# A fitted model's guesses for known or invented materials (not first-principles results)

ML-DFT-r2SCAN run on Sc3In8Sn3 (space group Immm) finished: absorptive part of the interband relative permittivity at 1.5 eV = 40
ML-DFT-r2SCAN run on La3ScMg2 (space group Ibam) finished: ρ = 4.4 g/cc
ML-r²SCAN+rVV10 run on AgMg (110) on top of Pd2Si (10−11) (remark: this method failed a lab check) finished: adhesion work (no more than twice the surface energy of the metal) = 2.2 J/m2
ML-DFT-r2SCAN run on Tb4Si3GeIr3Pd (space group Pmmm, orthorhombic) finished: D(EF) with spin-orbit interaction = 0.41 per eV per atom
ML-DFT-r2SCAN run on Eu4Ni3As4Rh (space group P-6m2, hexagonal) finished: smallest principal Drude plasma energy ħω_p = 1.2 eV
ML-DFT-r2SCAN run on Mn6AgRh3Au2 intermetallic (space group P4/mmm, tetragonal) finished: logarithmic derivative of the magnetic moment with respect to volume = 0.4
ML-r²SCAN+rVV10 run on Sr12LaAs6N3(100) surface (space group P21/c, monoclinic) finished: mean in-plane tensile surface stress = 0.6 N/m
ML-r²SCAN with spin–orbit coupling run on TiO(NO3)2 (space group Cmc21, orthorhombic) finished: conduction band spin-splitting energy = 0 meV